Crystal & Symmetry & Method & Electrical resistivity at 300 K [micro-ohm cm] \\
\hline
Sb2Po2S & No. 166 & ML-r2SCAN meta-GGA & 74 \\
YbZrPd7 & P-3 & ML-r2SCAN meta-GGA & 15.5 \\
HfRe3 & No. 187 & ML-r2SCAN meta-GGA & 49 \\
Sr3Hg & No. 223 & ML-PBEsol + SOC & 72 \\
Ti3NbN3 & Pmmn & ML-r2SCAN meta-GGA & 42.8 \\
HfTaB2 & No. 59 & ML-r2SCAN meta-GGA & 16.4 \\
InNi3 & No. 119 & ML-r2SCAN meta-GGA & 10.2 \\
Mn2Fe4Ir5Rh13 & No. 139 & ML-DFT (PBEsol) & 31.4 \\
Mo4C & No. 31 & ML-DFT (PBEsol) & 51 \\
ZrFeSn3Pt6 & P-62m & ML-DFT (PBEsol) & 53 \\
Au5TlSb & P4/mmm & ML-PBEsol + SOC & 20.6 \\
Ni3Ru2Rh & No. 152 & ML-r2SCAN meta-GGA & 32.5 \\
Ba2La8Au13Se3 & R3m & ML-PBEsol + SOC & 109 \\
OsIr2 & No. 139 & ML-r2SCAN meta-GGA & 6.5 \\
Ti2NiZn3 & P63/mmc & ML-r2SCAN meta-GGA & 44.5 \\
Sc2AlN & No. 194 & ML-DFT (PBEsol) & 25.8 \\